Q: What does ML-r²SCAN give for tetragonal MnV4Y (space group P4/mmm)?
A: The interband imaginary permittivity ε″ at 1.25 eV is 30.

Task: estimate the ML-r²SCAN+U result for monoclinic Cu3Mn6NdO17Yb (space group P2/m).
Answer: interband imaginary permittivity ε″ at 1.25 eV 2.2

Q: What does ML-r²SCAN give for monoclinic ordered YTe0.8S0.2 (space group Cm)?
A: The interband imaginary permittivity ε″ at 1.25 eV is 16.

Task: estimate the ML-r²SCAN+rVV10 result for Sc2TaRu3 (space group Cmmm).
Answer: interband imaginary permittivity ε″ at 1.25 eV 14

Q: What does ML-r²SCAN give for SrNi4Ge4 (space group I4/m)?
A: The interband imaginary permittivity ε″ at 1.25 eV is 27.

Task: estimate the ML-r²SCAN result for trigonal BaIn2LaZn2 (space group P-3m1).
Answer: interband imaginary permittivity ε″ at 1.25 eV 26

Q: What does ML-r²SCAN give for Ga7Pd (space group Cm)?
A: The interband imaginary permittivity ε″ at 1.25 eV is 58.

Q: What does ML-r²SCAN give for Y3Si2Cu4 (space group C2/m)?
A: The interband imaginary permittivity ε″ at 1.25 eV is 32.

Task: estimate the ML-r²SCAN result for hexagonal Ca6LaZr (space group P-6m2).
Answer: interband imaginary permittivity ε″ at 1.25 eV 25

Q: What does ML-r²SCAN give for YAu2Ge2 (space group I4/mmm)?
A: The interband imaginary permittivity ε″ at 1.25 eV is 27.

Q: What does ML-r²SCAN give for tetragonal CNS6Y8 (space group P4/mmm)?
A: The interband imaginary permittivity ε″ at 1.25 eV is 5.2.

Task: estimate the ML-r²SCAN result for trigonal Ga2Pt2ScY (space group P-3m1).
Answer: interband imaginary permittivity ε″ at 1.25 eV 16

Task: estimate the ML-r²SCAN result for SrMnAs2 (space group P4/nmm).
Answer: interband imaginary permittivity ε″ at 1.25 eV 5.0

Q: What does ML-r²SCAN give for TmNiAg2 (space group Cmcm)?
A: The interband imaginary permittivity ε″ at 1.25 eV is 26.

Task: estimate the ML-r²SCAN result for tetragonal Hf2InNTi (space group P4/mmm).
Answer: interband imaginary permittivity ε″ at 1.25 eV 23

Q: What does ML-r²SCAN+rVV10 give for rhombohedral SrZn (space group R-3m)?
A: The interband imaginary permittivity ε″ at 1.25 eV is 20.

Task: estimate the ML-r²SCAN result for monoclinic La2Si2Ti (space group C2/m).
Answer: interband imaginary permittivity ε″ at 1.25 eV 23

Q: What does ML-r²SCAN give for cubic ordered V3As0.5P0.5 (space group Pm-3)?
A: The interband imaginary permittivity ε″ at 1.25 eV is 47.

Task: estimate the ML-r²SCAN result for tetragonal Mn2Si2U (space group I4/mmm).
Answer: interband imaginary permittivity ε″ at 1.25 eV 28

Task: estimate the ML-r²SCAN result for orthorhombic Ca3Ir4P4 (space group Immm).
Answer: interband imaginary permittivity ε″ at 1.25 eV 21

Q: What does ML-r²SCAN give for monoclinic Cr10Pd2Se8TeTi2 (space group C2/m)?
A: The interband imaginary permittivity ε″ at 1.25 eV is 15.

Q: What does ML-r²SCAN give for tetragonal CaMg3Sr2 (space group P4/mmm)?
A: The interband imaginary permittivity ε″ at 1.25 eV is 9.

Q: What does ML-r²SCAN+rVV10 give for trigonal BiSi2Te3 (space group P-3m1)?
A: The interband imaginary permittivity ε″ at 1.25 eV is 35.

Task: estimate the ML-r²SCAN result for ZrCoAl (space group Imm2).
Answer: interband imaginary permittivity ε″ at 1.25 eV 34